Estimates, from a fitted model

Columns: ML-estimated lattice constant a [angstroms]; ML-estimated heat of formation [eV/atom]; ML-estimated bulk modulus B [GPa]; ML-estimated Young's modulus E [gigapascals]; ML-estimated volume per atom V₀ [Å^3]
cubic Sr3Ho2Zn5O11 (F-43m), 9.28, -2.67, 117, 141, 13.51
cubic Cd0.82Be0.18S (F-43m), 6.59, -0.82, 67, 59, 22.5
cubic NbH3 (Pm-3n), 4.604, -0.08, 138, 133, 7.03
hexagonal K3Fe2Br9 (P6_3/mmc), 7.38, -1.31, 15.4, 18.4, 30.2
cubic LaAlCo2 (Fm-3m), 5.772, -0.32, 88, 97, 17.71
tetragonal SrSbNO2 (I4/mcm), 6.138, -1.69, 66, 94, 15.93
tetragonal Ba3Sc2Cr2As2O5 (I4/mmm), 4.148, -2.49, 84, 109, 17.80
rhombohedral Al0.35Ga1.65O3 (R-3c), 4.891, -2.46, 221, 289, 9.63
trigonal TbCdCuAs2 (P-3m1), 4.214, -0.73, 67, 93, 21.2
cubic LiMgSc4 (F-43m), 8.56, -0.09, 49.1, 60, 24.0
hexagonal Pr16Ti3Ga10 (P-62m), 8.95, -0.54, 55, 67, 26.7
Sm3AlC (Pm-3m), 5.016, -0.43, 73, 119, 24.5
tetragonal CeZn0.2Ba0.6Sb2 (P4/nmm), 8.09, -1.14, 52, 67, 32.0
cubic RbSr0.19Cu0.81 (Pm-3m), 6.63, 0.10, 8.7, 9.7, 43.7
cubic TaAlFeIr (F-43m), 6.025, -0.57, 242, 291, 14.07
EuFe3Cu (I4mm), 5.283, 0.01, 82, 106, 16.31
Rb3Bi2Cl9 (P-3m1), 7.80, -1.58, 14.8, 19.5, 32.2
tetragonal Mo5P2.41B0.59 (I4/mcm), 8.08, -0.47, 267, 317, 13.52
cubic Rb2SiBr6 (Fm-3m), 10.71, -1.46, 13.4, 16.0, 32.1
hexagonal LuMn2 (P6_3/mmc), 5.680, -0.15, 93, 139, 16.78
rhombohedral RbEuSe2 (R-3m), 4.343, -1.81, 36.5, 44.2, 31.1
cubic GdSn (Pm-3m), 4.219, -0.83, 60, 85, 27.5
hexagonal SrNi5 (P6/mmm), 4.898, -0.09, 118, 148, 14.45
tetragonal Nd3Gd5B2 (P4/mbm), 5.880, -0.20, 44.5, 58, 27.6
hexagonal EuSc2 (P6_3/mmc), 5.810, -0.07, 33.3, 45.9, 30.9
hexagonal Mg0.89Li0.11 (P6_3/mmc), 6.73, -0.04, 33.3, 48.2, 22.8
tetragonal Ba2Pt2Ge (P4/mbm), 8.37, -0.85, 66, 62, 26.3
Ba2PrTaO6 (Fm-3m), 7.33, -3.41, 138, 151, 15.88
SrMg0.3Ga1.7 (P4/nmm), 5.470, -0.43, 43.0, 69, 26.0
hexagonal TiMn3 (P6_3/mmc), 5.370, -0.23, 124, 191, 13.00
tetragonal Na10Si6Sn3 (P4_2/mnm), 10.02, -0.12, 24.9, 29.8, 26.3
cubic Co2AuSi (F-43m), 5.459, -0.17, 213, 164, 12.36